Learned estimates of DFT results (not first-principles results):

non-crystalline Ag–Si–Se (22 at.% Ag, 6 at.% Si and 72 at.% Se) by ML-r²SCAN+rVV10 (remark: a learned potential made the glass) => formation energy relative to the pure elements 0.0 eV per atom
non-crystalline B-Si-La-O-N (cation ratio B:Si:La = 59:36:5, N/(N+O) = 0.45) by ML-r²SCAN+rVV10 (remark: a learned potential made the glass) => formation energy relative to the pure elements -1.9 eV per atom
amorphous Al59Ti23Hf18 oxide by ML-r²SCAN+rVV10 (remark: a learned potential made the glass) => formation energy relative to the pure elements -3.3 eV per atom
a-Co–Nb–B (69 at.% Co, 11 at.% Nb and 20 at.% B) by ML-r²SCAN (remark: a learned potential made the glass) => formation energy relative to the pure elements 0.0 eV per atom
amorphous Ge41Te31Se28 by ML-r²SCAN+rVV10 (remark: a learned potential made the glass) => formation energy relative to the pure elements 0.0 eV per atom
non-crystalline silicon indium zirconium boron oxide (In/(Si+In+Zr+B) = 0.08, Zr/(Si+In+Zr+B) = 0.07, B/(Si+In+Zr+B) = 0.06) by ML-r²SCAN+rVV10 (remark: a learned potential made the glass) => formation energy relative to the pure elements -2.9 eV per atom
non-crystalline As–Te–S (48 at.% As, 23 at.% Te and 29 at.% S) by ML-r²SCAN+rVV10 (remark: a learned potential made the glass) => formation energy relative to the pure elements 0.0 eV per atom
non-crystalline Ga–Sb–Se (22 at.% Ga, 23 at.% Sb and 55 at.% Se) by ML-r²SCAN+rVV10 (remark: a learned potential made the glass) => formation energy relative to the pure elements -0.4 eV per atom
non-crystalline Ni–N (69 at.% Ni and 31 at.% N) by ML-r²SCAN (remark: a learned potential made the glass) => formation energy relative to the pure elements 0.2 eV per atom
non-crystalline Al-Hf-Zr-O-N (cation ratio Al:Hf:Zr = 52:33:15, N/(N+O) = 0.66) by ML-r²SCAN+rVV10 (remark: a learned potential made the glass) => formation energy relative to the pure elements -2.1 eV per atom
a-Fe–Ta–Al–B (73 at.% Fe, 8 at.% Ta, 7 at.% Al and 12 at.% B) by ML-r²SCAN (remark: a learned potential made the glass) => formation energy relative to the pure elements 0.0 eV per atom
non-crystalline SiAlLiBOx (Si:Al:Li:B = 74:17:4:5) by ML-r²SCAN+rVV10 (remark: a learned potential made the glass) => formation energy relative to the pure elements -3.0 eV per atom
non-crystalline potassium titanium oxide (Ti/(K+Ti) = 0.17) by ML-r²SCAN+rVV10 (remark: a learned potential made the glass) => formation energy relative to the pure elements -2.1 eV per atom
non-crystalline TaGeTiZnOx (Ta:Ge:Ti:Zn = 70:20:6:4) by ML-r²SCAN+rVV10 (remark: a learned potential made the glass) => formation energy relative to the pure elements -2.8 eV per atom
amorphous Ta64H36 at 1.725 g/cm³ by ML-r²SCAN+rVV10 (remark: a learned potential made the glass) => formation energy relative to the pure elements 0.0 eV per atom
non-crystalline LaHfSiOx (La:Hf:Si = 38:32:30) by ML-r²SCAN+rVV10 (remark: a learned potential made the glass) => formation energy relative to the pure elements -3.6 eV per atom
a-Mn–Co (63 at.% Mn and 37 at.% Co) by ML-r²SCAN (remark: a learned potential made the glass) => formation energy relative to the pure elements 0.1 eV per atom
non-crystalline WZrAlTaOx (W:Zr:Al:Ta = 57:23:13:7) by ML-r²SCAN+rVV10 (remark: a learned potential made the glass) => formation energy relative to the pure elements -2.7 eV per atom
amorphous B49Sn23Al18Ga10 oxide by ML-r²SCAN+rVV10 (remark: a learned potential made the glass) => formation energy relative to the pure elements -2.3 eV per atom
non-crystalline WAlHfOx (W:Al:Hf = 47:35:18) by ML-r²SCAN+rVV10 (remark: a learned potential made the glass) => formation energy relative to the pure elements -2.7 eV per atom
non-crystalline Si-Sr-Zn-O-N (cation ratio Si:Sr:Zn = 58:21:21, N/(N+O) = 0.38) by ML-r²SCAN+rVV10 (remark: a learned potential made the glass) => formation energy relative to the pure elements -2.1 eV per atom
non-crystalline barium magnesium oxide (Ba0.71Mg0.29O) by ML-r²SCAN+rVV10 (remark: a learned potential made the glass) => formation energy relative to the pure elements -2.8 eV per atom
a-Co–Fe–Hf (72 at.% Co, 17 at.% Fe and 11 at.% Hf) by ML-r²SCAN (remark: a learned potential made the glass) => formation energy relative to the pure elements 0.0 eV per atom
amorphous Si70Al19P11 oxide by ML-r²SCAN+rVV10 (remark: a learned potential made the glass) => formation energy relative to the pure elements -2.9 eV per atom
non-crystalline InBSiOx (In:B:Si = 69:19:12) by ML-r²SCAN+rVV10 (remark: a learned potential made the glass) => formation energy relative to the pure elements -2.1 eV per atom
a-Ti–Co–Hf–B (40 at.% Ti, 28 at.% Co, 18 at.% Hf and 14 at.% B) by ML-r²SCAN (remark: a learned potential made the glass) => formation energy relative to the pure elements -0.2 eV per atom
a-Ni–Fe–Zr (36 at.% Ni, 36 at.% Fe and 28 at.% Zr) by ML-r²SCAN (remark: a learned potential made the glass) => formation energy relative to the pure elements -0.1 eV per atom
non-crystalline In–Te (43 at.% In and 57 at.% Te) by ML-r²SCAN+rVV10 (remark: a learned potential made the glass) => formation energy relative to the pure elements -0.3 eV per atom
non-crystalline Ge–Si–Te–Se (4 at.% Ge, 4 at.% Si, 4 at.% Te and 88 at.% Se) by ML-r²SCAN+rVV10 (remark: a learned potential made the glass) => formation energy relative to the pure elements 0.0 eV per atom
non-crystalline SnInAlOx (Sn:In:Al = 67:24:9) by ML-r²SCAN+rVV10 (remark: a learned potential made the glass) => formation energy relative to the pure elements -1.9 eV per atom
amorphous Si45Al31B13Sr11 oxide by ML-r²SCAN+rVV10 (remark: a learned potential made the glass) => formation energy relative to the pure elements -3.0 eV per atom
amorphous P27Sb6Se27S40 by ML-r²SCAN+rVV10 (remark: a learned potential made the glass) => formation energy relative to the pure elements -0.1 eV per atom